Estimated by a model fitted to DFT

Q: What does ML-predicted r2SCAN+rVV10 give for Fm-3m Pt(111) on Fdd2 Au2O3(010) (remark: this method failed a lab check: work of separation)?
A: The work of separation is 2.4 J/m².

Task: estimate the ML-predicted r2SCAN+rVV10 result for Ru (10-10) on Ba₂ZnBi₂ (110) (remark: this method failed a lab check: work of separation).
Answer: work of separation 1.9 J/m²

Task: estimate the ML-predicted r2SCAN+rVV10 result for ε-GaSe (0001) on CaZnF₄ (112).
Answer: work of separation 0.3 J/m²

Q: What does ML-predicted r2SCAN+rVV10 give for Fe (110) deposited on BeAl₂O₄ (101) (olivine type) (remark: this method failed a lab check: a work of adhesion's change between two substrates)?
A: The work of separation is 1.5 J/m².

Task: estimate the ML-predicted r2SCAN+rVV10 result for Ni(001) on RhSi(001) (FeSi structure) (remark: this method has passed no lab check, and failed one on pairs that react).
Answer: work of separation 3.8 J/m²

Q: What does ML-predicted r2SCAN+rVV10 give for Zr(0001) on MoB2(10−14) (rhombohedral MoB2 structure) (remark: this method has passed no lab check, and failed one on pairs that react)?
A: The work of separation is 4.7 J/m².

Q: What does ML-predicted r2SCAN+rVV10 give for Fm-3m Au(111) on P-4m2 AlGaAs2(112) [zincblende (110)] (remark: this method failed a lab check: work of separation)?
A: The work of separation is 1.2 J/m².

Task: estimate the ML-predicted r2SCAN+rVV10 result for IrO₂ (100) on CaMg₂As₂ (0001) (remark: this method failed a lab check: work of separation).
Answer: work of separation 1.6 J/m²

Q: What does ML-predicted r2SCAN+rVV10 give for MoN (10-11) on PdF₄ (010) (remark: this method failed a lab check: work of separation)?
A: The work of separation is 5.2 J/m².

Task: estimate the ML-predicted r2SCAN+rVV10 result for LiF (100) on cubic CdS (100).
Answer: work of separation 0.4 J/m²

Q: What does ML-predicted r2SCAN+rVV10 give for Cmcm Pd3S(110) on Pm-3m FeNi3(100)?
A: The work of separation is 3.7 J/m².

Task: estimate the ML-predicted r2SCAN+rVV10 result for Nb₃Sn (110) on TiIr₃ (100).
Answer: work of separation 5.6 J/m²

Task: estimate the ML-predicted r2SCAN+rVV10 result for FeAs₂ (010) on ZnO (11-20).
Answer: work of separation 1 J/m²

Task: estimate the ML-predicted r2SCAN+rVV10 result for F-43m ErAuSn(110) on F-43m ZnSe(110).
Answer: work of separation 1.2 J/m²

Task: estimate the ML-predicted r2SCAN+rVV10 result for Nb₃Sn (111) on TiRu (111).
Answer: work of separation 5.4 J/m²

Q: What does ML-predicted r2SCAN+rVV10 give for Fm-3m TiN(100) on I4/mmm Th2N2Te(103) (remark: this method failed a lab check: work of separation)?
A: The work of separation is 1.1 J/m².